ML-r2SCAN gives Sr5Ca2Mg5Ta4N12O4 (space group P-1) a r2SCAN high-frequency relative permittivity of 5.21.
ML-HSE06 gives AuAlS2 (space group R-3m) an ion-clamped dielectric constant of 6.68.
ML-r²SCANh predicts that titanyl nitrate (space group I212121) has an ion-clamped dielectric constant of 2.97.
ML-r2SCAN gives Rb2SiTe3 (space group Cmc21) an ion-clamped dielectric constant of 4.74.
ML-r²SCAN and r²SCAN+rVV10 gives CaSc2N2H10 (space group C2) an ion-clamped dielectric constant of 4.17.
ML-r2SCAN predicts that Na2ZnSnS4 (space group Pc) has an ion-clamped dielectric constant of 4.20.
ML-r2SCAN gives SiW4O4F20 (space group I-4) a r2SCAN high-frequency relative permittivity of 2.27.
ML-HSE06, on the structure from r²SCAN predicts that La2W4O15 (space group P21/c) has an ion-clamped dielectric constant of 3.45.
ML-HSE06 gives Sr6Lu10C9N18O12 (space group C2) an ion-clamped dielectric constant of 3.63.
ML-HSE06 gives cesium chlorate (space group R3m) an ion-clamped dielectric constant of 2.38.
ML-r2SCAN gives Ca2MnS3 (space group Pnma) an ion-clamped dielectric constant of 5.25.
ML-r²SCANh gives NaCrHfS4 (space group P2/m) an ion-clamped dielectric constant of 6.02.
ML-HSE06 gives Li4TiPbO6 (space group C2/m) an ion-clamped dielectric constant of 4.08.
ML-r2SCAN predicts that Tl2Si2S5 (space group P-1) has a r2SCAN high-frequency relative permittivity of 5.35.
ML-r²SCAN+U and HSE06 gives Co2(OH)3Br (space group C2/m) an ion-clamped dielectric constant of 3.18.
ML-HSE06 predicts that RbPbPO4 (space group Pmn21) has an ion-clamped dielectric constant of 3.01.
ML-r2SCAN predicts that NaNdGeO4 (space group Pbcn) has an ion-clamped dielectric constant of 3.28.
ML-r2SCAN gives Ti4Sn5O18 (space group P321) an ion-clamped dielectric constant of 5.18.
ML-HSE06 gives Mg3WN4 (space group Pmn21) an ion-clamped dielectric constant of 4.46.
ML-HSE06 predicts that CaFe(SO4)2 (space group C2/m) has an ion-clamped dielectric constant of 2.62.
ML-r2SCAN gives KMg3SO2F7 (space group P21/m) an ion-clamped dielectric constant of 2.06.
ML-r2SCAN predicts that Na4HgBr2O2 (space group P2) has an ion-clamped dielectric constant of 3.08.
ML-r2SCAN gives Sc3Al2AsN18 (space group Pm) an ion-clamped dielectric constant of 4.10.
ML-r2SCAN gives CsHBr2 (space group I4/mcm) an ion-clamped dielectric constant of 2.73.
ML-HSE06, on the structure from r²SCAN+U gives PuMnO3 (space group R-3) an electronic contribution to the relative permittivity at the HSE06 level of 5.24.
ML-r2SCAN predicts that sodium telluride (space group P-1) has a r2SCAN high-frequency relative permittivity of 4.04.
ML-r2SCAN gives GdAcO2Te (space group Pmmn) a r2SCAN high-frequency relative permittivity of 5.87.
ML-HSE06 predicts that AcLaAl4O9 (space group Cm) has an ion-clamped dielectric constant of 3.25.
ML-r2SCAN gives ordered Sr0.5Ca0.5Hg3P9 (space group P21) an ion-clamped dielectric constant of 10.4.
ML-r²SCAN and r²SCAN+rVV10 predicts that In3ZrF7 (space group P1) has an ion-clamped dielectric constant of 4.04.
ML-HSE06, on the structure from r²SCAN+U gives iron(III) phosphate (space group P21/c) an ion-clamped dielectric constant of 3.06.
ML-r2SCAN predicts that CaBeAlPN4 (space group P31) has a r2SCAN high-frequency relative permittivity of 4.47.